These calculated values have been blurred a little, so none is exact

diamond, O on the C sublattice and the V_C defect side by side
functional: approximate HSE06
(-1/-2) level measured from the valence band maximum: 4.85 eV

cubic Sc2O3 (Ia-3), N on O's site
functional: approximate HSE06
ε(0/-1) above the valence band maximum: 2.46 eV